Values estimated by a neural network for known or invented materials (not simulated directly):

Compound	Space group	Theory	Spectral width of the hyperbolic regime [eV]
Y6Co2Si3Ru	No. 38	ML-DFT-r2SCAN	0.000
Ba3Cu8Ga3	No. 12	ML-DFT-r2SCAN	0.000
IrAl5	No. 63	ML-DFT-r2SCAN	0.000
Mg4PoTe3Au20	P4/mmm	ML-DFT-r2SCAN	0.000
ScMn6Ga6	No. 71	ML-DFT-r2SCAN	0.000
YAgPd2Zn2	No. 164	ML-DFT-r2SCAN	0.000
Sc2RhB6	No. 55	ML-DFT-r2SCAN	0.000
ScZn2Si2	No. 139	ML-DFT-r2SCAN	0.000
Sc8AuIr2	No. 12	ML-DFT-r2SCAN	0.000
Ni2CuTa	No. 139	ML-DFT-r2SCAN	0.000
CuNiSe4	No. 10	ML-DFT-r2SCAN	0.000
filled Re3B-type V3NP	-	ML-DFT-r2SCAN	0.000